Estimated by a model fitted to DFT

We ran ML-estimated r2SCAN+rVV10 on a HoMg (110)/Ni3P (100) stack and found that its work of separation (WoS) is 3.4 J/m^2.
We ran ML-estimated r2SCAN+rVV10 on a KrF2 (112)/As2S3 (010) stack and found that its work of separation (WoS) is 0.2 J/m^2.